These calculated values have been blurred a little, so none is exact

Within approximate HSE, Si_Hf–N_i in monoclinic HfO2 (remark: the host may rearrange around Si_Hf–N_i(-3); N_i(-3) can rearrange into a lower defect; the host may rearrange around N_i(-3); N_i can rearrange into a lower defect) is found to have a binding energy of the complex (positive = bound) for Si_Hf^{0} + N_i^{3-} ⇌ (Si_Hf-N_i)^{3-} of 1.44 eV.